A fitted model's guesses for possibly hypothetical materials (not calculations).

* Ga (111) on top of CuGaS2 (101): ML-r2SCAN+rVV10 with HSE06 band edges (remark: this method failed a lab check) barrier height Φ_Bn 1.16 eV
* Ni3V on amorphous HfO2: ML-r2SCAN meta-GGA (remark: a learned potential made the glass) unrelaxed work of separation 2.33 J/m^2